Within ML-DFT (r2SCAN), Mn6PtP2 (space group P-62m, no. 189) is found to have an ω_p of 2.6 eV.

Within ML-r2SCAN+rVV10, Pm-3m SrZrO3(100) on F-43m GaP(111)A, fit 2 (remark: this method failed a lab check) is found to have a W_sep of 1.5 J m-2.

Within ML-r2SCAN+rVV10 with HSE06 band edges, the GaS monolayer/TiSe2 interface (remark: this method failed a lab check) is found to have an electron injection barrier of 1.9 eV.

Within ML-r2SCAN+rVV10, a neutral Te vacancy in Al2TeS2 (space group R3m) (Te-rich) is found to have a defect formation enthalpy ΔH_f of 2.1 eV.

A (201)-oriented surface of HfNb6Mo2 (space group C2/m, no. 12) was studied in ML-DFT (r2SCAN), where its vacuum work function equals 3.8 eV.

Eu6GeAl12 (space group R-3, no. 148) was studied in ML-hybrid DFT (HSE06), where its predicted bandgap energy equals 0.0 eV.

MgS0.375Se0.3125Te0.3125/In0.0625Al0.625Ga0.3125As0.4375Sb0.5625 on a (001) InP substrate was studied in ML-HSE06 + spin-orbit coupling (remark: this method failed a lab check), where its valence band step from In0.0625Al0.625Ga0.3125As0.4375Sb0.5625 to MgS0.375Se0.3125Te0.3125 equals -1.4 eV.

Within ML-DFT (r2SCAN), a neutral H vacancy in C10H15LiO2S (space group P-1) (H-rich) is found to have a defect formation enthalpy ΔH_f of 1.7 eV.

Within ML-hybrid DFT (HSE06), ZrTeS4 (space group C2/m) is found to have a predicted bandgap energy of 1.3 eV.

β-AlGa0.5In0.5O3/β-Ga0.5Al1.5O3 on a (010) β-Al0.25Ga1.75O3 substrate was studied in an ML model of a dielectric-dependent hybrid + spin-orbit coupling (remark: this method failed a lab check), where its valence band step from β-Al1.5Ga0.5O3 to β-AlIn0.5Ga0.5O3 equals 0.1 eV.

A (201)-oriented surface of Ti2CuAu2 (space group Cm, no. 8) was studied in ML-DFT (r2SCAN), where its DFT-r2SCAN adsorption energy of atomic fluorine equals -2.3 eV.

Within ML-r2SCAN+U, LiFeF6 (space group P42nm) (remark: without LO-TO splitting) is found to have a highest-frequency Γ mode without LO–TO splitting of 718 1/cm.

Within ML-HSE06, on the structure from r2SCAN, scandium orthoniobate (space group P2/c, no. 13) is found to have a high-frequency dielectric constant ε_∞ of 4.6.

Within an ML model of a dielectric-dependent hybrid + spin-orbit coupling, β-Ga1.25Al0.75O3/β-Ga0.75Al1.25O3 on a (−201) β-Al0.75In0.5Ga0.75O3 substrate (remark: this method failed a lab check) is found to have a valence band step from β-Al1.25Ga0.75O3 to β-Al0.75Ga1.25O3 of 0.2 eV.

Within ML-DFT (r2SCAN), Sr2P2O7·2H2O (space group P-1, no. 2) is found to have an average electron effective mass of 0.5 m_e.

glassy Te-Ge-Si (30 at.% Ge and 27 at.% Si, balance Te) was studied in ML-r2SCAN+rVV10 (remark: a learned potential made the glass), where its ρ equals 4.7 g/cm3.